Task: estimate the ML-HSEsol result for Ca₃CdO₂(O₂)₂ in C2.
Answer: predicted E_g (direct) 4.47 eV